Predictions of a model fitted to DFT for known or invented materials

Formula  Space group  System  Functional  Remark  Result
Nb₃Ga contact on AlGaAs₂(001)  -  -  ML-r2SCAN with HSE06 band edges  this method failed a lab check  ΦBn 0.8 eV
Fe₄Zn₂O  I4/mmm  (103) facet  ML-r2SCAN  -  vacuum work function 4.2 eV
NbAgGa  Amm2  (102) facet  ML-r2SCAN  -  specific surface energy 1.7 J/m2
a-Se₀.₅₄S₀.₄₆  -  -  ML-r2SCAN+rVV10  a learned potential made the glass  elastic modulus (E) 11 GPa